Surrogate-model predictions

monoclinic HfO2 (space group P21/c), S on O's site next to interstitial Ni
functional: ML-HSE
remark: shallow levels aren't counted
transition level ε(6+/4+) measured from the VBM: 1.02 eV

4H-SiC (space group P63mc), O on Si's site next to interstitial F
functional: ML-estimated HSE
association energy for E$_{F}$ = E$_{v}$ + E$_{g}$/2 (> 0 is attractive): 2.46 eV